Q: What does ML-DFT-HSE06 give for the PtNa2O3(0 0 1) surface (Cmc2_1) (from the bulk band edges)?
A: The ionization potential is 3.65 eV.

Q: What does ML-DFT-HSE06 give for the (010) surface of Ge2SiS4 (P21/c) (from the bulk band edges)?
A: The ionization potential is 6.35 eV.

Q: What does ML-DFT-HSE06 give for the TlNaK2O3(1 0 0) surface (P2_1/c) (from the bulk band edges)?
A: The ionization potential is 4.28 eV.

Task: estimate the ML-DFT-r2SCAN result for the (10-11) surface of Ba2MgO3 (P-3m1) (from the bulk band edges).
Answer: ionization potential 3.13 eV

Task: estimate the ML-DFT-r2SCAN result for the C13H10BrNO(1 0 0) surface (P-1) (from the bulk band edges).
Answer: ionization potential 5.46 eV

Task: estimate the ML-DFT-HSE06 result for the (101) surface of Ra3GeO5 (I4/mcm) (from the bulk band edges).
Answer: ionization potential 4.76 eV

Q: What does ML-DFT-HSE06 give for the (10-10) surface plane of TlNO3 (thallium mononitrate) (P3_1) (from the bulk band edges)?
A: The ionization potential is 7.13 eV.

Q: What does ML-DFT-HSE06 give for the GaCo2BiO5(1 0 -1) surface (P1) (from the bulk band edges)?
A: The ionization potential is 5.46 eV.

Q: What does ML-DFT-r2SCAN give for the Sc2OS2(0 1 0) surface (P2_1/c) (from the bulk band edges)?
A: The ionization potential is 6.09 eV.

Q: What does ML-DFT-HSE06 give for the (10-1) surface of Bi3ScSe6 (P21/m) (from the bulk band edges)?
A: The ionization potential is 5.04 eV.

Task: estimate the ML-r2SCAN+rVV10 result for the RbTe4(1 0 0) surface (Pbcm) (from the bulk band edges).
Answer: ionization potential 4.52 eV

Q: What does ML-DFT-HSE06 give for the Sc6NiMgO12(01-12) surface (R-3) (from the bulk band edges)?
A: The ionization potential is 6.53 eV.

Q: What does ML-r2SCAN+U give for the AlNiNaF6(1 0 0) surface (P4_2nm) (from the bulk band edges)?
A: The ionization potential is 8.99 eV.

Q: What does ML-DFT-HSE06 give for the WLaO4(0 1 0) surface (C2/c) (from the bulk band edges)?
A: The ionization potential is 4.87 eV.

Q: What does ML-DFT-r2SCAN give for the (0 1 1) surface plane of ZnSiO3 (zinc metasilicate) (P-1) (from the bulk band edges)?
A: The ionization potential is 8.01 eV.

Task: estimate the ML-DFT-HSE06 result for the ZrCoSr3O6(1 0 0) surface (P2) (from the bulk band edges).
Answer: ionization potential 4.22 eV

Q: What does ML-DFT-r2SCAN give for the YLaGe2O7(0 1 1) surface (Imma) (from the bulk band edges)?
A: The ionization potential is 6.71 eV.

Q: What does ML-DFT-HSE06 give for the Sr3Si6O9N4(0001) surface (P3) (from the bulk band edges)?
A: The ionization potential is 5.05 eV.

Task: estimate the ML-r2SCAN+U result for the FeSb3O6(1 3 0) surface (Cmc2_1) (from the bulk band edges).
Answer: ionization potential 5.78 eV

Q: What does ML-DFT-r2SCAN give for the Ti2Ba3O7(1 0 0) surface (I4/mmm) (from the bulk band edges)?
A: The ionization potential is 4.50 eV.

Task: estimate the ML-r2SCAN+rVV10 result for the AlCoBa2Se5(1 0 0) surface (Cmc2_1) (from the bulk band edges).
Answer: ionization potential 4.78 eV

Q: What does ML-DFT-HSE06 give for the (1 1 1) surface plane of Ag2SO4 (silver(I) sulfate) (Fddd) (from the bulk band edges)?
A: The ionization potential is 6.54 eV.

Task: estimate the ML-DFT-HSE06 result for the InLa3S3N2(0 0 1) surface (Pnma) (from the bulk band edges).
Answer: ionization potential 5.35 eV

Task: estimate the ML-DFT-HSE06 result for the In2TeSe2(0 1 0) surface (Cc) (from the bulk band edges).
Answer: ionization potential 5.79 eV